At the ML-r²SCAN on a learned potential's paths level, B migration by the vacancy mechanism in LaB2 in P6/mmm (path: the easiest) shows a migration barrier of 2.14 eV.
At the ML-HSE06 level, MgAlAsS in R3m shows an estimated E_gap of 2.57 eV.
According to an ML model of a dielectric-dependent hybrid + SOC, a Sr0.5Pb0.5HfO3/SrZrO3 heterostructure on Ba0.5Sr0.5ZrO3(001) (remark: this method failed a lab check) has a valence band discontinuity ΔE_v (positive if higher in Sr0.5Pb0.5HfO3) of 1.11 eV.
According to ML-r²SCAN+rVV10 with HSE06 band edges, Fm-3m YSe(100) on P3221 SiO2(01-11) (remark: this method failed a lab check) has a Schottky barrier to the conduction band of 2.50 eV.
At the ML-r2SCAN level, K3SbO4 in P2/c shows a shear modulus μ of 26.6 GPa.
At the ML-r2SCAN level, C9H14N2O7 in P21 shows a mean linear CTE at 300 K of 20.2 10⁻⁶/K.
According to ML-r2SCAN, a (100)-oriented Ti4Pb2N6O3 surface in P2_1/c has a surface energy per unit area of 0.55 J/m^2.
At the ML-r²SCAN+rVV10 level, a neutral N vacancy defect (VN) in K4TlN in Cmcm (N-rich regime) shows a ΔE_f of 0.60 eV.